Formula	Functional	Remark	Density [g/cm³]
a-SiBiOxNy (Si:Bi = 66:34, O:N = 57:43)	ML-r²SCAN+rVV10	a learned potential made the glass	4.9